Machine-learning estimates, not calculations

Q: What does ML-estimated DFT-HSE06 give for a defect pair of W incorporated on the Al sublattice and Cl incorporated on the O sublattice in θ-Al2O3?
A: The binding energy (positive if they attract) (Cl_O(+1) + W_Al(0) → Cl_O–W_Al(+1)) is 0.45 eV.

Task: estimate the estimated DFT-HSE06 result for Pd_i migration in In2O3 (indium oxide) (Ia-3, no. 206) (bixbyite, neutral).
Answer: migration barrier 0.75 eV

Q: What does ML-estimated DFT-HSE06 give for a defect pair of the Li interstitial and Lu incorporated on the Si sublattice in quartz (SiO2) (P3221, no. 154)?
A: The binding energy (positive if they attract) (Lu_Si(-1) + Li_i(+1) → Lu_Si–Li_i(0)) is 1.46 eV.

Task: estimate the ML-predicted DFT-HSE06 result for a defect pair of the Cu interstitial and P incorporated on the O sublattice in beta-Ga2O3 (remark: shallow levels aren't counted).
Answer: transition level below conduction band (+1/0) 1.89 eV

Task: estimate the ML-DFT-HSE06 result for a defect pair of the Cu interstitial and substitutional Pd in diamond cubic Si (Fd-3m, no. 227).
Answer: binding energy (positive if they attract) (between neutral defects) 1.05 eV

Task: estimate the ML-DFT-HSE06 result for a defect pair of the C interstitial and F incorporated on the O sublattice in HfZrO4 (hafnium zirconium oxide) (Pc, no. 7) (an ordered alloy) (remark: shallow levels aren't counted).
Answer: transition level above valence band (-3/-5) 5.57 eV

Q: What does estimated DFT-HSE06 give for Li on Al's site next to Ti on Al's site in zinc-blende AlAs (F-43m)?
A: The binding energy (positive if they attract) (Li_Al(-1) + Ti_Al(+1) → Li_Al–Ti_Al(0)) is 0.5 eV.

Q: What does ML-predicted DFT-HSE06 give for a defect pair of the Be interstitial and In incorporated on the Hf sublattice in monoclinic HfO2 (P21/c, no. 14) (remark: shallow levels aren't counted)?
A: The transition level above valence band (+1/-1) is 4.62 eV.